# Approximate values from a learned model for possibly hypothetical materials

ML-r²SCAN run on InPt2CaSr (space group Imm2, No. 44) finished: smallest principal value of unscreened ħω_p = 3.45 eV
ML-r2SCAN+U run on Rb2SiF4 (space group P21/c) finished: elastic stiffness C13 = 15 GPa